Estimates, from a fitted model

# ML-estimated highest phonon frequency [wavenumbers]; ML-estimated melting point [K]
hexagonal Ca2PdGe1.5Al1.5 (space group P6/mmm): 331 1402
AlKS2: 500 1266
LiTe2IO7: 813 988
Ba3V2CuO9: 908 1748
TiFeBi0.47Sm0.53PbO6: 729 1418
CaZnBaF6: 513 1236
Cs2NaTmH6: 1258 879
CuPrP2S6: 586 1162